A fitted model's guesses for materials that may not exist (not calculations)

ML-r2SCAN+U predicts that Sr2SnV3(PO4)6 in P1 has a magnetisation of 0.11 T.

ML-r2SCAN meta-GGA gives Y6Zn23 in Fm-3m a states at Fermi level of 0.31 per eV per atom.

ML-r2SCAN+rVV10 gives the La (111)–BeAl2O4 (100) interface (remark: this method failed a lab check) a contact angle of 20 degrees.

ML-r2SCAN meta-GGA gives low-temperature argyrodite Li6AsS5I an electron polaron binding of 63 meV.

ML-r2SCAN meta-GGA predicts that La3Al6Si4Ru5 in P6/mmm has a mean interband ε2 from 800 to 2500 nm of 27.

ML-r2SCAN meta-GGA predicts that a neutral Te vacancy in HoBiTe4 in P2/c (Te-rich) (remark: 4f moments left out) has a change of net moment of 0.0 μB.

ML-r2SCAN meta-GGA gives Ce2O2S in I4/mmm an estimated gap slope with log volume of 4.4 eV.

ML-HSE06 hybrid DFT predicts that Ag2MgSiTe4 in I-4 has an estimated band gap with spin-orbit coupling of 1.6 eV.